Estimated by a model fitted to DFT

Si (No. 227), diffusion of the As(Si)-V(Si) complex, diamond-cubic, +1 charge state by estimated r2SCAN -> migration barrier 1.15 eV
h-BN, nearest-neighbor Mo(B)–K(B) pair by ML-estimated HSE06 -> pairing energy (energy released on pairing) for Fermi energy at the conduction band edge 0.07 eV
alpha-quartz SiO2, nearest-neighbor K(i)–V(O) pair by estimated HSE06 (remark: shallow levels aren't counted) -> E_CBM - E(3+/+) 5.99 eV
HfZrO4 (Pc), In on Hf's site next to Sr on Zr's site, an ordered alloy by ML-estimated HSE06 (remark: shallow levels aren't counted) -> E(0/−) - E_VBM 0.85 eV
zinc-blende BAs, nearest-neighbor Na(i)–P(B) pair by surrogate HSE06 (remark: shallow levels aren't counted) -> E(0/−) - E_VBM 1.78 eV
3C-SiC (No. 216), nearest-neighbor V(Si)–La(Si) pair by ML-HSE06 -> pairing energy (energy released on pairing) for neutral defects 2 eV
β-Si3N4 (No. 176), nearest-neighbor Sb(Si)–Li(Si) pair by ML-predicted HSE06 (remark: shallow levels aren't counted) -> E_CBM - E(−/2−) 3.79 eV
monoclinic HfO2 (P21/c), Ta on Hf's site next to interstitial Fe by ML-estimated HSE06 -> pairing energy (energy released on pairing) for Ta(Hf)[+] + Fe(i)[0] → (Ta(Hf)–Fe(i))[+] 0.21 eV
F1 O1 Y1 (No. 166), diffusion of the W(Y)-V(Y) complex, rhombohedral, -2 charge state by ML-predicted HSE06 -> migration barrier 3.38 eV
zinc-blende InP (No. 216), nearest-neighbor Ti(In)–C(P) pair by ML-HSE06 -> pairing energy (energy released on pairing) for Fermi energy at the valence band edge 0.41 eV
periclase (MgO), nearest-neighbor V(O)–Hf(Mg) pair by estimated HSE06 -> pairing energy (energy released on pairing) for Hf(Mg)[0] + V(O)[0] + e⁻ → (Hf(Mg)–V(O))[−] 1.01 eV
wurtzite GaN (P63mc), Re on Ga's site next to Zn on Ga's site by ML-HSE06 -> pairing energy (energy released on pairing) for Fermi energy at mid-gap 1.06 eV
wurtzite AlN (No. 186), nearest-neighbor Cl(i)–V(N) pair by surrogate HSE06 -> pairing energy (energy released on pairing) for V(N)[−] + Cl(i)[−] → (V(N)–Cl(i))[2−] 1.48 eV
GeO2 (P42/mnm), Ca migration by the vacancy mechanism, rutile, on Ge's site, paired with a vacancy of Ge, charge -6 by ML-estimated r2SCAN -> migration barrier 2.51 eV
monoclinic ZrO2, nearest-neighbor Te(O)–Ba(Zr) pair by surrogate HSE06 (remark: shallow levels aren't counted) -> E(4+/2+) - E_VBM 1.32 eV
zinc-blende Si0.5Ge0.5, nearest-neighbor Sr(Ge)–B(Si) pair, alloy with ordered site occupancy by ML-HSE06 -> pairing energy (energy released on pairing) for B(Si)[−] + Sr(Ge)[2+] → (B(Si)–Sr(Ge))[+] 1.25 eV
O4 Si1 Zr1 (No. 141), interstitial germanium (Ge(i)) diffusion, zircon-type, -2 charge state by ML-predicted r2SCAN -> migration barrier 0.78 eV
CuAu-I ordered InGaAs2 (P-4m2), vacancy of As next to interstitial O, an ordered alloy by ML-predicted HSE06 -> pairing energy (energy released on pairing) for neutral defects 1.26 eV
Ga1 In1 O4 Zn1 (No. 10), nearest-neighbor V(In)–Zr(Zn) pair, alloy with ordered site occupancy by surrogate HSE06 -> pairing energy (energy released on pairing) for Zr(Zn)[2+] + V(In)[0] → (Zr(Zn)–V(In))[2+] 0.28 eV
θ-Al2O3 (C2/m), N on O's site next to Nb on Al's site by ML-HSE06 -> pairing energy (energy released on pairing) for Fermi energy at mid-gap 2.18 eV
WSe2 (P63/mmc), P migration by the interstitial mechanism, bulk 2H, charge -1 by ML-predicted HSE06 -> migration barrier 1.21 eV
Mo (Im-3m), S migration by the vacancy mechanism, bcc, on Mo's site, paired with a vacancy of Mo by estimated r2SCAN -> migration barrier 1.4 eV
bixbyite Sc2O3, nearest-neighbor N(i)–F(i) pair by ML-predicted HSE06 (remark: shallow levels aren't counted) -> E(2−/3−) - E_VBM 4.6 eV
As1 Ga1 (No. 216), interstitial bismuth (Bi(i)) diffusion, zinc-blende, +1 charge state by ML-estimated r2SCAN -> migration barrier 1.06 eV
bixbyite In2O3 (Ia-3), Na on In's site next to S on O's site by ML-estimated HSE06 (remark: shallow levels aren't counted) -> E(5+/4+) - E_VBM 0.47 eV
diamond (C), nearest-neighbor Cu(i)–Be(C) pair by ML-predicted HSE06 -> pairing energy (energy released on pairing) for Be(C)[0] + Cu(i)[+] → (Be(C)–Cu(i))[+] 2.66 eV
cubic Y2O3, nearest-neighbor Zr(Y)–B(Y) pair by surrogate HSE06 -> pairing energy (energy released on pairing) for neutral defects 0.59 eV
S1 Zn1 (No. 216), diffusion of the As(S)-V(S) complex, zinc-blende, -1 charge state by ML-r2SCAN -> migration barrier 2.69 eV
wurtzite BeO (No. 186), nearest-neighbor S(O)–N(O) pair by ML-HSE06 (remark: shallow levels aren't counted) -> E(+/0) - E_VBM 2.48 eV
hafnon (HfSiO4), nearest-neighbor Na(i)–F(i) pair by surrogate HSE06 -> pairing energy (energy released on pairing) for F(i)[−] + Na(i)[−] → (F(i)–Na(i))[2−] 0.24 eV
Si2N2O (Cmc21), interstitial Cu next to interstitial Si by ML-predicted HSE06 (remark: shallow levels aren't counted) -> E(−/3−) - E_VBM 6.36 eV